# Surrogate-model predictions for known or invented materials (not calculations)

ML-DFT-r2SCAN run on amorphous 89SiO₂·11TiO₂ (remark: a learned potential made the glass) finished: predicted bandgap with tail states = 4.1 eV
ML-DFT-r2SCAN run on amorphous 47.4SiO₂·47.4MgO·5.3Ta₂O₅ (remark: a learned potential made the glass) finished: predicted bandgap with tail states = 4.2 eV
ML-r²SCAN+D3 run on amorphous Ga₁₂Si₁₂As₁₇Te₄₆Se₁₃ (remark: a learned potential made the glass) finished: predicted bandgap without tail states = 1.2 eV
ML-r²SCAN+D3 run on amorphous Sb15S69Se16 (remark: a learned potential made the glass) finished: predicted bandgap without tail states = 1.6 eV
ML-DFT-HSE06 run on amorphous S64Mg36 oxide (remark: a learned potential made the glass) finished: predicted bandgap with tail states = 5.6 eV
ML-DFT-HSE06 run on amorphous Sr₀.₅₄Si₀.₃₃Al₀.₁₃O₀.₇₄₂N₀.₄₃₆ (remark: a learned potential made the glass) finished: predicted bandgap with tail states = 3.2 eV
ML-DFT-HSE06 run on amorphous Ga43Se57 (remark: a learned potential made the glass) finished: predicted bandgap without tail states = 2.6 eV
ML-DFT-HSE06 run on amorphous Si₀.₈₄Al₀.₁₆O₀.₉₆N₀.₆₄ (remark: a learned potential made the glass) finished: predicted bandgap with tail states = 4.7 eV
ML-r²SCAN+D3 run on amorphous Al₂₄Si₁₇As₂₇S₃₂ (remark: a learned potential made the glass) finished: predicted bandgap without tail states = 2.1 eV
ML-DFT-r2SCAN run on amorphous 69.9SiO₂·22.7Al₂O₃·7.4TiO₂ (remark: a learned potential made the glass) finished: predicted bandgap with tail states = 3.3 eV
ML-DFT-HSE06 run on amorphous Ge₆Si₁₀As₆Se₇₈ (remark: a learned potential made the glass) finished: predicted bandgap without tail states = 2.4 eV
ML-r²SCAN+D3 run on amorphous As35Ge22Te37Se6 (remark: a learned potential made the glass) finished: predicted bandgap without tail states = 1.1 eV
ML-r²SCAN+D3 run on amorphous Ge₁₃Sb₇S₈₀ (remark: a learned potential made the glass) finished: predicted bandgap without tail states = 2.2 eV
ML-DFT-r2SCAN run on amorphous La₀.₅Si₀.₃₅Ti₀.₁₅O₁.₂₅₁N₀.₃₃₃ (remark: a learned potential made the glass) finished: predicted bandgap with tail states = 2.8 eV
ML-DFT-HSE06 run on amorphous Si₃₄As₁₈Te₄₈ (remark: a learned potential made the glass) finished: predicted bandgap without tail states = 1.7 eV
ML-DFT-r2SCAN run on amorphous Si₀.₆₈Mg₀.₂₁Ti₀.₁₁O₁.₃₂₄N₀.₃₁₁ (remark: a learned potential made the glass) finished: predicted bandgap with tail states = 2.4 eV
ML-r²SCAN+D3 run on amorphous Ga₁₄Sb₃₂Se₅₄ (remark: a learned potential made the glass) finished: predicted bandgap without tail states = 1.5 eV
ML-DFT-r2SCAN run on amorphous 50.8La₂O₃·36.1SiO₂·13.1Sc₂O₃ (remark: a learned potential made the glass) finished: predicted bandgap with tail states = 4.2 eV
ML-DFT-r2SCAN run on amorphous As51La36Y13 oxide (remark: a learned potential made the glass) finished: predicted bandgap with tail states = 3.8 eV
ML-DFT-HSE06 run on amorphous Sc₀.₆₈Si₀.₃₂O₁.₀₁N₀.₄₃₃ (remark: a learned potential made the glass) finished: predicted bandgap with tail states = 4.0 eV
ML-DFT-HSE06 run on amorphous As25Ga17Te58 (remark: a learned potential made the glass) finished: predicted bandgap without tail states = 1.4 eV
ML-r²SCAN+D3 run on amorphous Ge₃₂Sb₃₄Se₃₄ (remark: a learned potential made the glass) finished: predicted bandgap without tail states = 1.1 eV
ML-DFT-r2SCAN run on amorphous 47.7Al₂O₃·48.5SiO₂·3.8La₂O₃ (remark: a learned potential made the glass) finished: predicted bandgap with tail states = 4.3 eV
ML-DFT-r2SCAN run on amorphous 21.8Sc₂O₃·38.1TiO₂·14.3La₂O₃·25.9SiO₂ (remark: a learned potential made the glass) finished: predicted bandgap with tail states = 3.5 eV
ML-DFT-r2SCAN run on amorphous Si₀.₄₅Ta₀.₂₉Ti₀.₂₆O₁.₈₆₈N₀.₁₈₅ (remark: a learned potential made the glass) finished: predicted bandgap with tail states = 2.7 eV
ML-DFT-r2SCAN run on amorphous Ta54As46 oxide (remark: a learned potential made the glass) finished: predicted bandgap with tail states = 3.6 eV
ML-DFT-HSE06 run on amorphous Se80Mo20 oxynitride with 28% N (remark: a learned potential made the glass) finished: predicted bandgap with tail states = 2.9 eV
ML-DFT-r2SCAN run on amorphous Si57Al28Y15 oxynitride with 24% N (remark: a learned potential made the glass) finished: predicted bandgap with tail states = 3.7 eV
ML-r²SCAN+D3 run on amorphous As20Sb6Se74 (remark: a learned potential made the glass) finished: predicted bandgap without tail states = 1.5 eV
ML-DFT-r2SCAN run on amorphous 93Ga₂O₃·7Al₂O₃ (remark: a learned potential made the glass) finished: predicted bandgap with tail states = 3.2 eV
ML-DFT-HSE06 run on amorphous Al46Si33Ta21 oxide (remark: a learned potential made the glass) finished: predicted bandgap with tail states = 5.0 eV
ML-DFT-HSE06 run on amorphous Ga₃₁Si₁₆S₅₃ (remark: a learned potential made the glass) finished: predicted bandgap without tail states = 2.7 eV